* Ga$_2$AsP(100) [zincblende (110)]/WO$_3$(001): ML-r2SCAN+rVV10 (remark: this method failed a lab check) interfacial work of separation 0.6 J m-2
* Pa-3 PdAs2(111) on Imm2 SrSi6N8(010): ML-r2SCAN+rVV10 (remark: this method failed a lab check) interfacial work of separation 1.8 J m-2
* Fm-3m HfN(100) on I-42d CaGeN2(001): ML-r2SCAN+rVV10 (remark: this method failed a lab check) interfacial work of separation 2.8 J m-2
* TiRu(110)/Ni$_3$P(110): ML-r2SCAN+rVV10 (remark: this method failed a lab check) interfacial work of separation 3.9 J m-2
* LaMg(100)/SrUO$_4$(11$\bar{2}$0): ML-r2SCAN+rVV10 (remark: this method failed a lab check) interfacial work of separation 2.7 J m-2
* SiSe$_2$(010)/WSe$_2$(0001): ML-r2SCAN+rVV10 (remark: this method failed a lab check) interfacial work of separation 0.2 J m-2
* TiSi$_2$(010) (Cmcm)/Cu$_2$CdSiSe$_4$(010): ML-r2SCAN+rVV10 (remark: this method failed a lab check) interfacial work of separation 1.4 J m-2
* LaBi(100)/Cs$_2$P$_3$(001): ML-r2SCAN+rVV10 (remark: this method failed a lab check) interfacial work of separation 0.2 J m-2